Approximate values from a learned model (not first-principles results)

the (10$\bar{1}$3) WCu$_3$As$_4$ surface (P6$_3$/mmc) was studied in ML-RPBE, where its O adsorption energy (RPBE) equals 0.25 eV.
Within ML-r2SCAN+rVV10 with HSE06 band edges, an orthorhombic ScAlN$_2$ (100) [wurtzite (11-20)]/tetragonal InPS$_4$ (100) heterostructure is found to have a valence band offset E$_v$(ScAlN$_2$) − E$_v$(InPS$_4$) of 0.58 eV.
a cubic PbS (100)/tetragonal SrWO$_4$ (001) heterostructure was studied in ML-r2SCAN+rVV10 with HSE06 band edges, where its valence band offset E$_v$(PbS) − E$_v$(SrWO$_4$) equals 3.83 eV.
Within ML-r2SCAN+rVV10, Si$_{34.1}$Al$_3$O$_{43.4}$N$_{19.5}$ glass (remark: a learned potential made the glass) is found to have a modulus of elasticity of 124 GPa.
SrNiSn (P4/nmm) was studied in ML-r2SCAN, where its room-temperature resistivity equals 43.8 micro-ohm cm.
A neutral vacancy on the As sublattice in RuAsSe (P2$_1$) (As-rich limit) was studied in ML-r2SCAN+rVV10, where its E$_{form}$ equals 3.23 eV.
I4/mmm In(101) on Fd-3m MgAl2O4(111) was studied in ML-r2SCAN+rVV10 (remark: this method failed a lab check), where its work of separation W$_{sep}$ equals 1.86 J m⁻².
Within ML-r2SCAN+rVV10, amorphous Sb13In9Se64Te14 (remark: a learned potential made the glass) is found to have a density of 5.13 g cm⁻³.
Within ML-r2SCAN, CdV on amorphous ZrO2 with 7 O/nm² between them (remark: a learned potential made the glass; this method failed a lab check) is found to have an effective workfunction Φ$_{eff}$ of 4.25 eV.
Zn$_x$Cd$_{1-x}$Se (x = 0.5)/In$_x$Al$_{1-x}$As (x = 0.5) (substrate: InAs$_{0.75}$Sb$_{0.25}$(001)) was studied in ML-HSE06 with spin–orbit coupling (remark: this method failed a lab check), where its valence band offset E$_v$(Zn$_{0.5}$Cd$_{0.5}$Se) − E$_v$(In$_{0.5}$Al$_{0.5}$As) equals -0.55 eV.
Within ML-r2SCAN+rVV10, SnS$_2$ monolayer/Re (10$\bar{1}$0) is found to have an unrelaxed work of adhesion of 7.59 J m⁻².
Within ML-HSE06, antisite Pt on the Ca sublattice in La$_2$CaPtO$_6$ (P2$_1$/c) (remark: further charges may be stable) is found to have a (+1/0) CTL above the VBM of 1.84 eV.
the (131) Pd$_5$Ga surface (Cmmm) was studied in ML-r2SCAN, where its WF equals 4.98 eV.
Within ML-r2SCAN+U, Cd3Al2O7 (Cmc21) is found to have an effective mass (holes) of 4.8 m_0.
Within ML-r2SCAN+rVV10 with HSE06 band edges, orthorhombic Ti$_9$Se$_2$ (010) on a cubic NbRuSb (100) substrate (remark: this method failed a lab check) is found to have an n-type Schottky barrier of 0.26 eV.
the (130) FeNi$_2$Rh$_3$ surface (Cmmm) was studied in ML-r2SCAN, where its surface energy per unit area equals 2.37 J m⁻².
Within ML-r2SCAN+rVV10, CoAl (110) in contact with BaO (001) (rock salt structure) (remark: this method failed a lab check) is found to have a work of separation W$_{sep}$ of 0.86 J m⁻².
Within ML-r2SCAN+rVV10, Lu$_{27.3}$Ti$_{10.6}$O$_{62.1}$ glass (remark: a learned potential made the glass) is found to have a modulus of elasticity of 122 GPa.
Ba$_x$Sr$_{1-x}$ZrO$_3$ (x = 0.5)/Ba$_{0.5}$Sr$_{0.5}$Zr$_{0.75}$Sn$_{0.25}$O$_3$ (substrate: KTa$_{0.75}$Nb$_{0.25}$O$_3$(001)) was studied in an ML model of a dielectric-dependent hybrid with spin–orbit coupling (remark: this method failed a lab check), where its valence band offset E$_v$(Ba$_{0.5}$Sr$_{0.5}$ZrO$_3$) − E$_v$(Ba$_{0.5}$Sr$_{0.5}$Zr$_{0.75}$Sn$_{0.25}$O$_3$) equals 0.09 eV.
Cs$_3$Rb(SeO$_3$)$_2$ (P$\bar{3}$m1) was studied in ML-r2SCAN+rVV10, where its shear modulus equals 12.5 GPa.
Within ML-r2SCAN, Co5CdP (P4/mmm) is found to have a room-temperature resistivity of 23.4 micro-ohm cm.
BaSrBe$_2$O$_2$Te$_2$ (P$\bar{1}$) (for T = 300 K) was studied in ML-r2SCAN, where its isotope-pure lattice thermal conductivity (LTC) equals 2.88 W/m-K.
Within ML-r2SCAN+rVV10 with HSE06 band edges, an orthorhombic Ca$_2$Si (100)/tetragonal PrOBr (001) heterostructure (remark: 4f levels left out) is found to have a valence band offset E$_v$(Ca$_2$Si) − E$_v$(PrOBr) of 4.84 eV.
Within ML-HSE06, Rb$_2$SnSiTe$_4$ (P2$_1$/c) is found to have a predicted electronic band gap of 2.05 eV.